Rough figures, taken from calculations and perturbed at random.

The value we adopt for the approximate PBE0 metastable charge-state transition level (2+/+) referenced to the VBM of N on O's site next to interstitial H in HfSiO4 (I41/amd) is 1.50 eV.
For reference, the approximate PBE0 metastable charge-state transition level (2−/3−) referenced to the VBM for V_Al in rhombohedral LaAlO3 is 1.29 eV.
What does approximate r2SCAN meta-GGA give for the metastable charge-state transition level (2+/+) referenced to the VBM of interstitial H next to interstitial H in beta-Si3N4 (P63/m)? about 3.22 eV.
The short answer is that the approximate r2SCAN meta-GGA metastable charge-state transition level (2+/+) referenced to the VBM for a nearest-neighbor F_O–P_Ge pair in alpha-quartz GeO2 (P3_121) is 3.01 eV.
Modelling a nearest-neighbor Hf_La–V_La pair in hexagonal La2O3 (P-3m1) with approximate r2SCAN meta-GGA, one finds that the metastable charge-state transition level (0/−) referenced to the VBM is 1.49 eV.
What does approximate HSE06 hybrid DFT give for the metastable charge-state transition level (0/−) referenced to the VBM of a nearest-neighbor La_Hf–Y_Hf pair in monoclinic HfO2 (P2_1/c) (remark: the host may rearrange around La_Hf–Y_Hf(0))? 1.07 eV.
What does approximate HSE06 hybrid DFT give for the metastable charge-state transition level (2−/3−) referenced to the VBM of a nearest-neighbor Ge_Y–Ge_Y pair in cubic Y2O3? about 5.7 eV.
In the case of a nearest-neighbor In_Sn–V_Sn pair in alpha-SnO (P4/nmm), the metastable charge-state transition level (2−/3−) referenced to the VBM from approximate HSE06 hybrid DFT is about -0.14 eV.
The approximate r2SCAN meta-GGA value of the metastable charge-state transition level (0/−) referenced to the VBM for a nearest-neighbor Mg_Ti–V_Sr pair in tetragonal SrTiO3 (remark: sensitive to the host's soft mode; the perfect host can distort, which the reference lacks; the host may rearrange around Mg_Ti–v_Sr(0)) is about 0.31 eV.
The table lists the approximate PBE0 metastable charge-state transition level (+/0) referenced to the VBM for a nearest-neighbor C_O–Ga_Al pair in alpha-Al2O3 as about 3.46 eV.
System: a nearest-neighbor N_O–Sr_La pair in hexagonal La2O3 (remark: N_O–Sr_La(+6) may not be converged); functional: approximate HSE06 hybrid DFT; metastable charge-state transition level (6+/5+) referenced to the VBM: about 1.19 eV.
Evaluating the metastable charge-state transition level (2−/3−) referenced to the VBM for a nearest-neighbor Si_Y–V_O pair in cubic Y2O3 with approximate HSE06 hybrid DFT gives about 5.17 eV.
System: C on Si's site next to a vacancy of Si in beta-Si3N4 (P63/m) (remark: some electrons of C_Si–v_Si(-6) may be the host's own; C_Si–v_Si(-6) may not be converged; C_Si–v_Si can rearrange into a lower defect); functional: approximate HSE06 hybrid DFT; metastable charge-state transition level (5−/6−) referenced to the VBM: 4.73 eV.
With the approximate HSE06 hybrid DFT functional, the metastable charge-state transition level (2+/+) referenced to the VBM for a nearest-neighbor La_Al–V_Al pair in alpha-Al2O3 (remark: La_Al–v_Al(+2) can rearrange into a lower defect; the host may rearrange around La_Al–v_Al(+2); La_Al–v_Al can rearrange into a lower defect) works out to about 1.23 eV.
What does approximate r2SCAN meta-GGA give for the metastable charge-state transition level (2−/3−) referenced to the VBM of a nearest-neighbor H_i–O_i pair in HfZrO4 (Pc, an ordered alloy)? about 2.7 eV.
What does approximate r2SCAN meta-GGA give for the metastable charge-state transition level (−/2−) referenced to the VBM of a nearest-neighbor Si_Al–O_i pair in α-Al2O3? 6.26 eV.
System: a nearest-neighbor N_O–V_O pair in monoclinic HfO2 (P2_1/c); functional: approximate r2SCAN meta-GGA; metastable charge-state transition level (3+/2+) referenced to the VBM: 0.92 eV.
For a nearest-neighbor C_O–Si_Hf pair in HfO2 (Pca2_1), the approximate HSE06 hybrid DFT metastable charge-state transition level (4+/3+) referenced to the VBM is about 3.0 eV.
